Estimates from a network trained on simulations for possibly hypothetical materials.

1. La₄W₃SO₁₆ (C2/m, monoclinic), at 300 kelvin: ML-r2SCAN+U isochoric heat capacity 2.3 MJ/(m³ K)